Estimated by a model fitted to DFT

{"formula": "Ir(111) [Fm-3m] on top of RuTe2(111) [Pa-3]", "xc": "ML-predicted r2SCAN+rVV10", "remark": "this method failed a lab check: work of separation", "interface separation energy [J/m²]": 2.5}
{"formula": "MgO2H2(0001) [P-3m1] on top of ScCl3(0001) [R-3]", "xc": "ML-predicted r2SCAN+rVV10", "interface separation energy [J/m²]": 0.2}
{"formula": "Zr2Si(001) [I4/mcm] on top of Ba3P2O8(0001) [R-3m]", "xc": "ML-predicted r2SCAN+rVV10", "remark": "this method failed a lab check: work of separation", "interface separation energy [J/m²]": 0.7}
{"formula": "Fm-3m YSb(100) on I4/mmm CaO2(001)", "xc": "ML-predicted r2SCAN+rVV10", "remark": "this method failed a lab check: work of separation", "interface separation energy [J/m²]": 1.5}
{"formula": "R-3m SrSn2As2(0001) on P6/mmm YGa2(0001)", "xc": "ML-predicted r2SCAN+rVV10", "interface separation energy [J/m²]": 1.7}
{"formula": "LaZn5(0001) [P6/mmm] on top of TiIr3(111) [Pm-3m]", "xc": "ML-predicted r2SCAN+rVV10", "interface separation energy [J/m²]": 4.1}
{"formula": "CuPd(110)–NaF(110) interface", "xc": "ML-predicted r2SCAN+rVV10", "remark": "this method failed a lab check: a work of adhesion's change between two substrates", "work of interfacial separation per unit area [J/m²]": 0.7}
{"formula": "YB12(110) [Fm-3m] on top of Ba3SiO5(112) [I4/mcm]", "xc": "ML-predicted r2SCAN+rVV10", "remark": "this method failed a lab check: work of separation", "interface separation energy [J/m²]": 1.3}
{"formula": "Nb5N6(0001) [P63/mcm] on top of PbSb2O6(11-20) [P-31m]", "xc": "ML-predicted r2SCAN+rVV10", "remark": "this method failed a lab check: work of separation", "interface separation energy [J/m²]": 3.4}
{"formula": "Mo2B(101) [I4/mcm] on top of Re(10-10) [P63/mmc]", "xc": "ML-predicted r2SCAN+rVV10", "interface separation energy [J/m²]": 6}
{"formula": "Cu2ZnSnS4(100) [I-4] on top of ZnO(11-20) [P63mc]", "xc": "ML-predicted r2SCAN+rVV10", "interface separation energy [J/m²]": 1}
{"formula": "Ni3N(0001) [P6322] on top of Ga2O3(100) [C2/m]", "xc": "ML-predicted r2SCAN+rVV10", "remark": "this method failed a lab check: work of separation", "interface separation energy [J/m²]": 1.3}
{"formula": "SrPd5(0001) [P6/mmm] on top of Pt(111) [Fm-3m]", "xc": "ML-predicted r2SCAN+rVV10", "interface separation energy [J/m²]": 3.7}
{"formula": "SiTe2(0001) [P-3m1] on top of LaCd(111) [Pm-3m]", "xc": "ML-predicted r2SCAN+rVV10", "interface separation energy [J/m²]": 2}
{"formula": "GaAs(100) [F-43m] on top of LaCuO2(01-12) [R-3m]", "xc": "ML-predicted r2SCAN+rVV10", "interface separation energy [J/m²]": 1}
{"formula": "BaMoO3(100) [Pm-3m] on top of Ba2ZnN2(001) [I4/mmm]", "xc": "ML-predicted r2SCAN+rVV10", "remark": "this method failed a lab check: work of separation", "interface separation energy [J/m²]": 3.8}
{"formula": "I4/mcm Ni2B(101) on I4/mmm Pt2Si(101)", "xc": "ML-predicted r2SCAN+rVV10", "interface separation energy [J/m²]": 3.2}
{"formula": "NbN(10-12) [P-6m2] on top of VIr3(100) [Pm-3m]", "xc": "ML-predicted r2SCAN+rVV10", "interface separation energy [J/m²]": 5}
{"formula": "In(001) [I4/mmm] on top of PtSi(101) [Pnma]", "xc": "ML-predicted r2SCAN+rVV10", "interface separation energy [J/m²]": 2}
{"formula": "Fm-3m ZrN(100) on P43212 Y2Ge2O7(001)", "xc": "ML-predicted r2SCAN+rVV10", "remark": "this method failed a lab check: work of separation", "interface separation energy [J/m²]": 1.8}
{"formula": "In(001) [I4/mmm] on top of SiTe2(0001) [P-3m1]", "xc": "ML-predicted r2SCAN+rVV10", "interface separation energy [J/m²]": 0.7}
{"formula": "Fd-3m LiZn(100) on R-3 Ba2BiSbO6(01-12)", "xc": "ML-predicted r2SCAN+rVV10", "remark": "this method failed a lab check: work of separation", "interface separation energy [J/m²]": 0.8}
{"formula": "TiN(100) [Fm-3m] on top of Rb2CaH4(001) [I4/mmm]", "xc": "ML-predicted r2SCAN+rVV10", "remark": "this method failed a lab check: work of separation", "interface separation energy [J/m²]": 0.4}
{"formula": "CuSe2(010) [Pnnm] on top of PdAs2(100) [Pa-3]", "xc": "ML-predicted r2SCAN+rVV10", "interface separation energy [J/m²]": 0.8}